Estimates for ideal, clean interfaces

Within ML-estimated r2SCAN+rVV10, PbFCl-type NdSF(001) covered by tetragonal AgLaOS(001) is found to have a W_sep of 1.2 J m⁻².
Within ML-estimated r2SCAN+rVV10, the Ir(111)–Nb₂C(01−12) interface (remark: this method has passed no lab check, and failed one on pairs that react) is found to have a W_sep of 4.5 J m⁻².
Within ML-estimated r2SCAN+rVV10, Pmmn CuTe(001) on Fd-3m LaRu2(100) is found to have a W_sep of 1.5 J m⁻².
Within ML-estimated r2SCAN+rVV10, the Ca(001)–α-cristobalite-structured SiO₂(101) interface (remark: this method failed a lab check: a work of adhesion's change between two substrates) is found to have a W_sep of 0.6 J m⁻².
Within ML-estimated r2SCAN+rVV10, cubic BaO(100) covered by hexagonal LiPd(10-11) (remark: this method failed a lab check: work of separation) is found to have a W_sep of 1.1 J m⁻².
orthorhombic CoGe₂(111) covered by orthorhombic perovskite SrRuO₃(010) was studied in ML-estimated r2SCAN+rVV10, where its W_sep equals 2.3 J m⁻².
Within ML-estimated r2SCAN+rVV10, tetragonal TlInSe₂(100) covered by hexagonal Nb₂AlC(0001) (remark: this method failed a lab check: work of separation) is found to have a W_sep of 2.4 J m⁻².
fcc Pt(111) covered by WC-type MoP(10-11) was studied in ML-estimated r2SCAN+rVV10, where its W_sep equals 4.2 J m⁻².
Within ML-estimated r2SCAN+rVV10, the Y(0001)–PdSi(011) interface (remark: this method has passed no lab check, and failed one on pairs that react) is found to have a W_sep of 3.4 J m⁻².
Within ML-estimated r2SCAN+rVV10, α2-Ti₃Al(10-10) covered by orthorhombic Ni₂Ge(100) is found to have a W_sep of 3.8 J m⁻².
hexagonal TaSi₂(10-10) covered by tetragonal Mo₅Si₃(110) was studied in ML-estimated r2SCAN+rVV10, where its W_sep equals 3.9 J m⁻².
cubic PbS(111) covered by cubic Cs₂SnCl₆(110) was studied in ML-estimated r2SCAN+rVV10, where its W_sep equals 0.2 J m⁻².
rhombohedral KErTe₂(0001) covered by WC-type MoP(0001) was studied in ML-estimated r2SCAN+rVV10 (remark: this method failed a lab check: work of separation), where its W_sep equals 0.5 J m⁻².
P6/mmm YbSi2(10-11) on I-42d CdSiAs2(110) was studied in ML-estimated r2SCAN+rVV10 (remark: this method failed a lab check: work of separation), where its W_sep equals 1.2 J m⁻².
Cmcm Y3Ge4(001) on P21212 Pd7Se4(110) was studied in ML-estimated r2SCAN+rVV10, where its W_sep equals 3.1 J m⁻².
rhombohedral Fe₂O₃(0001) covered by orthorhombic Ca₃VN₃(010) was studied in ML-estimated r2SCAN+rVV10, where its W_sep equals 2.8 J m⁻².